Estimated by a model fitted to DFT

Formula & Space group & System & Method & Remark & Transition level above valence band (-1/-2) [eV] \\
\hline
HfO2 & Pca21 & Cu_Hf-S_O pair & ML-predicted HSE06 & shallow levels aren't counted & 2.98 \\